# Properties predicted by machine learning for possibly hypothetical materials

formula; space group; case; theory; remark; result
monoclinic Se₁₀H₁₁Cl₃O₂P; P2₁, No. 4; -; ML-r2SCAN + spin-orbit coupling; -; r²SCAN energy gap with spin-orbit interaction 1.4 eV
triclinic ZnSbO(PO₄); P1̄, No. 2; (112)-oriented surface; ML-r²SCAN; -; estimated surface band gap 3.7 eV
TiN(001) bonded to WO₂(100) (tugarinovite structure); -; -; ML-r2SCAN+rVV10; -; interfacial spacing d 2.0 angstrom
interface of ZnₓMg₁₋ₓSe (x = 0.75) with In₀.₆₂₅Ga₀.₃₇₅As₀.₄₃₇₅P₀.₅₆₂₅ (substrate: In₀.₅₆₂₅Al₀.₄₃₇₅P(001)); -; -; ML-HSE06 + spin-orbit coupling; -; estimated band gap Eg of Zn₀.₇₅Mg₀.₂₅Se 2.5 eV
monoclinic Ca₂₇ScGaAs₆S₂O₁₈; Pm, No. 6; -; ML-r²SCAN; -; cohesive energy (E_coh) 5.1 eV per atom
Na₂Te(111) on top of Si(111); -; -; ML-r2SCAN+rVV10 with HSE06 band edges; -; band offset CBM(Na₂Te) − CBM(Si) 0.3 eV
orthorhombic BaMo₆O₁₀; Pnma, No. 62; -; ML-r2SCAN+U; -; mass per unit volume 6.9 g/cc
rhombohedral ZrSi₂N₄; R3̄m, No. 166; -; ML-r²SCAN; -; ionic dielectric constant ε_ion 9
triclinic Ba₅Tm₂GeCl₂O₁₀(001); P1̄, No. 2; from the bulk band edges; ML-HSE06; 4f levels left out; E_vac − E_CBM 0.5 eV
La2AuAg4Ga3; P-4m2; -; ML-r²SCAN; probably metallic, and in good metals electrons carry most of the heat; minimum phonon thermal conductivity 0.44 W/(m·K)
C16H19NTe2S; P-1; -; ML-r2SCAN + spin-orbit coupling; -; conduction-band spin-splitting coefficient α 0.000 eV Å
MgCa2Zn2Ga2; R-3m; -; ML-r²SCAN; -; ε2^inter(0.75 eV) 19